Within ML-r2SCAN meta-GGA, Tl3In(IO3)6 (P-1) is found to have an electron effective mass m* of 1.6 m₀.

Within ML-r2SCAN+rVV10, hafnium oxide (010) [Pbca] on a MgZnTe2(100) [P-4m2] [zincblende (110)] substrate (remark: this method failed a lab check) is found to have an interfacial work of separation of 1.0 J/m².

a-SiO2 with a Be3Ti metal gate was studied in ML-r2SCAN meta-GGA (remark: a learned potential made the glass), where its unrelaxed work of separation equals 2.5 J/m².

Within ML-r2SCAN meta-GGA, orthorhombic LaNiY (Pnma, #62) is found to have an electrical resistivity at 300 K of 135 μΩ-cm.

Within ML-r2SCAN+U+rVV10, triclinic Ta2MnS6 (P1, #1) is found to have a bulk modulus K of 42 GPa.

an amorphous SiO2/HfO2 gate stack with 75% Be–25% Ac oxide dipole layer was studied in ML-r2SCAN meta-GGA (remark: a learned potential made the glass; this method failed a lab check; the HfO2 is largely crystalline), where its Vt shift equals -0.16 V.

Within ML-r2SCAN+rVV10, rhombohedral Pb2Sm3AcBr4Cl12 (R-3m, #166) is found to have an effective hole mass of 2.8 m₀.

Within ML-r2SCAN+rVV10, glassy HfO2-Al2O3-In2O3 (molar ratio 73.4:23.4:3.2) (remark: a learned potential made the glass) is found to have a formation energy E_f of -3.5 eV per atom.

orthorhombic HfSc2C3 (Immm, #71) was studied in ML-r2SCAN+rVV10, where its shear modulus μ equals 120 GPa.

amorphous SiO2/HfO2 with an oxide layer of 75% Na and 25% Sc was studied in ML-r2SCAN meta-GGA (remark: a learned potential made the glass; this method failed a lab check; the HfO2 is largely crystalline), where its Vt shift equals -1.31 V.

The (001) face of tetragonal ordered Rb0.25Na0.75Li3GeO4 (I4/m, #87) was studied in ML-r2SCAN meta-GGA, where its IP equals 5.1 eV.

Within ML-PBEsol + spin-orbit coupling, hexagonal Sn3Ba5 (P63/mcm, #193) is found to have an electrical resistivity at 300 K of 259 μΩ-cm.

Within ML-r2SCAN+rVV10 with HSE06 band edges, calcium molybdate (001) covered by hafnium(0001) is found to have an n-type SBH of 0.5 eV.

Y3Ru2Ga9 (Immm) was studied in ML-r2SCAN meta-GGA, where its plasma frequency ωp equals 2.6 eV.

Within an ML model of the study of adsorption in HSE06 (starting from r2SCAN's structures), the (001) face of monoclinic Pt9Y4Si27 (C2/m, #12) is found to have an E_ads of CO (HSE06) of -0.7 eV.

Within ML-r2SCAN+rVV10, tetragonal GaIn2P3 (I-4m2, #119) is found to have an electron effective mass m* of 0.10 m₀.

melt-quenched amorphous Ti62Zr24Sr14 was studied in ML-r2SCAN meta-GGA (remark: a learned potential made the glass), where its formation energy E_f equals 0.2 eV per atom.

Within ML-r2SCAN meta-GGA, the Mg2Er/gallium antimonide (110) interface is found to have an interfacial energy γ of -0.7 J/m².

Mo2S5 (C2) was studied in ML-r2SCAN meta-GGA, where its high-frequency dielectric constant ε∞ equals 9.

Within ML-r2SCAN+rVV10, cubic magnesium aluminate (100) on a cubic beryllium selenide (110) substrate (remark: this method failed a lab check) is found to have an interfacial work of separation of 2.0 J/m².

cubic magnesium silicide (110) on a grossite calcium dialuminate (100) substrate was studied in ML-r2SCAN+rVV10 (remark: this method failed a lab check), where its interfacial work of separation equals 0.9 J/m².

trigonal Fe9Nb15Ta4Sb2 (P3221, #154) was studied in ML-r2SCAN meta-GGA, where its electrical resistivity at 300 K equals 145 μΩ-cm.

Within ML-r2SCAN+rVV10 with HSE06 band edges, orthorhombic ScAlN2(010) [wurtzite (10-10)] on a rhombohedral KPrO2(0001) substrate (remark: 4f levels left out) is found to have a valence band offset Ev(film) − Ev(substrate) of -1.3 eV.

Within ML-DD-RSH-CAM, C on N's site in NaLi3(NH2)4 (I-4) (remark: further charges may be stable) is found to have a (1+/0) charge transition level above the VBM of 3.5 eV.

Within an ML model of a dielectric-dependent hybrid + spin-orbit coupling, a β-Al1.25Y0.5Sc0.25O3/β-Ga2O3 heterostructure, coherently strained to (−201)-oriented β-Ga2O3 (remark: this method failed a lab check) is found to have a conduction band offset Ec(second layer) − Ec(first layer) of -1.9 eV.

glassy Si0.77Hf0.1Ta0.08Mg0.05O1.45N0.36 was studied in ML-r2SCAN with HSE06's shift (remark: a learned potential made the glass; this method failed a lab check), where its predicted Eg (Tauc) equals 4.5 eV.

Within ML-HSE06 hybrid DFT, molybdenum at the vanadium position in monoclinic V2Te5 (Cc, #9) (remark: further charges may be stable) is found to have a (1+/0) charge transition level above the VBM of 0.6 eV.

Within ML-r2SCAN meta-GGA, the (103) face of tetragonal Zn2Mg (I4/mmm, #139) is found to have a vacuum work function of 4.1 eV.

Within ML-HSE06 + spin-orbit coupling, an In0.375Ga0.625As0.6875Sb0.3125/MgSeTe (Te content 75%) heterostructure, coherently strained to (001)-oriented In0.5625Ga0.4375Sb (remark: this method failed a lab check) is found to have a valence band offset Ev(first layer) − Ev(second layer) of 1.3 eV.

A vacancy on the sulfur sublattice in monoclinic SnS2 (P21/c, #14) was studied in ML-r2SCAN+rVV10 with HSE06 band edges (remark: further charges may be stable), where its (0/1-) charge transition level above the VBM equals 2.6 eV.

hexagonal BaNaP (P-62m, #189) was studied in ML-HSE06 hybrid DFT, where its predicted bandgap equals 1.5 eV.

Within ML-r2SCAN meta-GGA, the (001) face of tetragonal Hf2Si (I4/mmm, #139) is found to have a surface energy σ of 1.9 J/m².